* K2LaNpO6 (Fm-3m), at 300 K: ML-r2SCAN isotopically pure lattice thermal conductivity 3.2 W/(m K)
* monolayer WSi2N4 on Zn(10-10): ML-r²SCAN+rVV10 with HSE06 band edges (remark: this method failed a lab check) electron barrier 1.2 eV
* Mg3Au4Rh2Ga2 (Immm): ML-r2SCAN predicted band gap 0.0 eV
* SiCOF3 (I-4m2), neutral C vacancy (V(C)), C-rich chemical potentials: ML-r²SCAN+rVV10 formation energy 1.9 eV
* Fm-3m Pd(110) on R-3m NaYS2(10-14), fit 2: ML-r²SCAN+rVV10 with HSE06 band edges (remark: this method failed a lab check) electron barrier 1.2 eV
* Ba2SrTh2O7 (barium strontium thorium oxide) (I4/mmm): ML-r2SCAN (remark: without LO-TO splitting) highest zone-center phonon 605 cm⁻¹
* amorphous Ti0.8Ga0.15Mg0.05O1.88: ML-r2SCAN (remark: a learned potential made the glass) formation energy -2.7 eV/atom
* Fm-3m RaF2(111) on Pnma SrY2O4(100): ML-r²SCAN+rVV10 with HSE06 band edges valence offset (film less substrate) -3.4 eV
* CaMgMo3O8 (calcium magnesium molybdenum oxide) (P63mc): ML-r²SCAN+U formation energy -2.3 eV per atom
* Cs2K2Np4S7O7 (P42/mmc), neutral O vacancy (V(O)), O-rich chemical potentials: ML-r2SCAN formation energy 4.3 eV
* Y2In2Sn2O11 (yttrium indium tin oxide) (P-1): ML-r²SCAN+U (remark: without LO-TO splitting) highest zone-center phonon 787 cm⁻¹
* Fe3SiMo3Au2 (P-62m), Fe and Mo on each other's sites, charge: 0: ML-r2SCAN energy to exchange two nearby atoms 0.3 eV
* AuRhSnSe3 (gold rhodium tin selenide) (Cmcm), one selenium and one tin atom with their lattice sites swapped, charge: 0: ML-r²SCAN+rVV10 energy to exchange two nearby atoms 1.8 eV
* a-Al2O3–Ru3Bi interface: ML-r2SCAN (remark: a learned potential made the glass; this method failed a lab check) effective work function 4.3 eV
* Al2BiSb (aluminum bismuth antimonide) (I-42d), Te at the Sb position (Te(Sb)): ML-HSE06 (remark: further charges may be stable) transition level above valence band (0/-1) 1.4 eV
* beta-Ca, palladium dissolved at low concentration: ML-r2SCAN heat of solution from its element -0.8 eV
* Ba0.5Ca0.5Hf0.25Ti0.75O3/calcium hafnate heterojunction, (001) orientation, at the in-plane lattice constant of SrHf0.5Ge0.5O3: an ML model of a dielectric-dependent hybrid with spin–orbit coupling (remark: this method failed a lab check) electron barrier from the first layer into the second 2.7 eV
* Li4Pr3Ge4 (lithium praseodymium germanide) (Immm): ML-r2SCAN (remark: 4f levels left out) predicted band gap 0.0 eV
* Ga2O3 (gallium oxide) (Pbcn), Se at the O position (Se(O)): ML-r²SCAN with HSE06 band edges (remark: further charges may be stable) transition level above valence band (+1/0) 1.9 eV
* Ti-Ir-Rh compound Ti2IrRh (Fm-3m): ML-r2SCAN predicted band gap 0.0 eV
* double perovskite Ba2InTaO6, (1 1 0) facet: ML-r2SCAN surface energy 1.4 J/m²
* MnAl35ON35 (P3m1): ML-r2SCAN electronic permittivity 4.3
* MgAl2Se4 (magnesium aluminum selenide) (R-3m), Li at the Mg position (Li(Mg)), at the allowed chemical potentials that minimize its formation energy: ML-r²SCAN+rVV10 with HSE06 band edges (remark: further charges may be stable) formation energy with Fermi level in mid gap 0.6 eV
* amorphous Ge0.43Ba0.27Al0.18Ta0.12O1.7: ML-r²SCAN with HSE06's shift (remark: a learned potential made the glass; this method failed a lab check) predicted Tauc gap 5.0 eV
* C8H14O4 (P1): ML-HSE06 electronic permittivity 2.3
* amorphous La52Ga32In16 oxide: ML-r2SCAN (remark: a learned potential made the glass) static dielectric constant 20
* two-layer VFeTe3: ML-r²SCAN+rVV10 (remark: this method failed a lab check) work of separation 0.33 J/m²
* Ca2NdTaO6 (calcium neodymium tantalum oxide) (P-1), (0 1 -1) facet: ML-r2SCAN (remark: 4f levels left out) ionization energy 5.5 eV
* Ca2BeP2 (calcium beryllium phosphide) (P4/mmm): ML-r2SCAN predicted band gap 0.3 eV
* CaVO3F (P-62c): ML-r2SCAN formation energy -3.2 eV per atom
* NaTa0.5Sb0.5O3/PbSnO3 on Sr0.5Pb0.5HfO3(001): an ML model of a dielectric-dependent hybrid with spin–orbit coupling (remark: this method failed a lab check) electron barrier from the first layer into the second -0.6 eV
* fcc Pd, antimony dissolved at low concentration: ML-r2SCAN heat of solution from its element -1.7 eV